Estimates for ideal, clean interfaces

Q: What does ML-estimated r2SCAN+rVV10 give for an Y2BiO2(001)/NaRhO2(10-14) junction (remark: this method failed a lab check: work of separation)?
A: The work of separation is 2.5 J m⁻².

Task: estimate the ML-estimated r2SCAN+rVV10 result for an AuSn4(010)/SrHg(110) junction.
Answer: work of separation 1.33 J m⁻²

Q: What does ML-estimated r2SCAN+rVV10 give for a TiSi2(111) [Fddd]/Au(111) junction?
A: The work of separation is 2.14 J m⁻².

Q: What does ML-estimated r2SCAN+rVV10 give for an YNi2(100)/Yb(100) junction?
A: The work of separation is 2.36 J m⁻².

Q: What does ML-estimated r2SCAN+rVV10 give for a Pd2Si(11-21)/Zr3O(10-11) junction?
A: The work of separation is 3.35 J m⁻².

Q: What does ML-estimated r2SCAN+rVV10 give for an YB2(10-11)/rhombohedral Al2O3(01-12) junction (remark: this method failed a lab check: work of separation)?
A: The work of separation is 1.83 J m⁻².

Q: What does ML-estimated r2SCAN+rVV10 give for a TbZn(100)/BaO(100) junction (remark: this method failed a lab check: work of separation)?
A: The work of separation is 1.19 J m⁻².

Q: What does ML-estimated r2SCAN+rVV10 give for a Sr3BiN(110)/ZnP2(001) junction?
A: The work of separation is 0.96 J m⁻².

Q: What does ML-estimated r2SCAN+rVV10 give for a TaN(10-11) [P-6m2]/MgO(100) junction (remark: this method failed a lab check: work of separation)?
A: The work of separation is 1.01 J m⁻².

Q: What does ML-estimated r2SCAN+rVV10 give for a NbB2(10-11)/Ti6O(0001) junction?
A: The work of separation is 4.35 J m⁻².

Task: estimate the ML-estimated r2SCAN+rVV10 result for a HoTe(100)/YSb(100) junction.
Answer: work of separation 1.24 J m⁻²

Q: What does ML-estimated r2SCAN+rVV10 give for a LaP(100)/Y2Ge2O7(001) junction?
A: The work of separation is 1.05 J m⁻².

Task: estimate the ML-estimated r2SCAN+rVV10 result for a Cu(111)/MoSi2(001) junction.
Answer: work of separation 3.42 J m⁻²

Task: estimate the ML-estimated r2SCAN+rVV10 result for an YSi(010)/Mg(10-10) junction.
Answer: work of separation 1.38 J m⁻²

Q: What does ML-estimated r2SCAN+rVV10 give for Cmcm Fe3Al2Si4(010) on Fm-3m Al(111)?
A: The work of separation is 2.37 J m⁻².

Task: estimate the ML-estimated r2SCAN+rVV10 result for a Cu2SnTe3(010)/RbSmSe2(0001) junction (remark: this method failed a lab check: work of separation).
Answer: work of separation 0.27 J m⁻²

Q: What does ML-estimated r2SCAN+rVV10 give for a Cs(110)/Ir2Si(010) junction?
A: The work of separation is 1.29 J m⁻².

Task: estimate the ML-estimated r2SCAN+rVV10 result for a Nb3Au(100)/ZrSi2(010) junction.
Answer: work of separation 4.81 J m⁻²

Task: estimate the ML-estimated r2SCAN+rVV10 result for a LiO(10-10)/Rb2O(110) junction.
Answer: work of separation 0.94 J m⁻²

Task: estimate the ML-estimated r2SCAN+rVV10 result for an InBi(102)/Pt3Si(11-1) junction.
Answer: work of separation 1.89 J m⁻²

Task: estimate the ML-estimated r2SCAN+rVV10 result for P63/mmc Ti2GaN(0001) on I4/mcm Hf2Si(211).
Answer: work of separation 4.31 J m⁻²

Q: What does ML-estimated r2SCAN+rVV10 give for I41/amd Sn(101) on P42/mnm TiO2(110) (remark: this method failed a lab check: work of separation)?
A: The work of separation is 0.71 J m⁻².

Q: What does ML-estimated r2SCAN+rVV10 give for Pmc21 AlGaN2(010) [wurtzite (10-10)] on C2/m HgCdO2(100)?
A: The work of separation is 1.04 J m⁻².

Q: What does ML-estimated r2SCAN+rVV10 give for CuZn(110) on GeO2(0001) (quartz structure) (remark: this method failed a lab check: a work of adhesion's change between two substrates)?
A: The work of separation is 0.4 J m⁻².

Task: estimate the ML-estimated r2SCAN+rVV10 result for Cmce CoGe2(110) on I-42d ZnSiAs2(101) (remark: this method failed a lab check: work of separation).
Answer: work of separation 1.54 J m⁻²

Q: What does ML-estimated r2SCAN+rVV10 give for a Ba3SiO5(001)/PrAlO3(01-12) junction?
A: The work of separation is 2.08 J m⁻².

Task: estimate the ML-estimated r2SCAN+rVV10 result for a CrO2(100)/bcc W(110) junction.
Answer: work of separation 2.76 J m⁻²

Task: estimate the ML-estimated r2SCAN+rVV10 result for a TaB2(0001)/ThNi2(10-11) junction.
Answer: work of separation 4.14 J m⁻²

Task: estimate the ML-estimated r2SCAN+rVV10 result for a Cu3Ge(001)/Ni3B(010) junction.
Answer: work of separation 4.39 J m⁻²

Q: What does ML-estimated r2SCAN+rVV10 give for Fd-3m LuIr2(100) on Cmc21 Ge2ON2(110) (remark: this method failed a lab check: work of separation)?
A: The work of separation is 3.8 J m⁻².

Q: What does ML-estimated r2SCAN+rVV10 give for an Os(10-11)/CaBr2(110) junction (remark: this method failed a lab check: work of separation)?
A: The work of separation is 0.51 J m⁻².

Q: What does ML-estimated r2SCAN+rVV10 give for an IrO2(101)/Na(110) junction?
A: The work of separation is 2.28 J m⁻².